Formula & Space group & Theory & Stiffness matrix element C$_{12}$ [GPa] \\
\hline
cubic WMn$_{4}$Ga & No. 216 & ML-r2SCAN meta-GGA & 95 \\
orthorhombic CaYCu$_{2}$ & No. 38 & ML-r2SCAN meta-GGA & 43 \\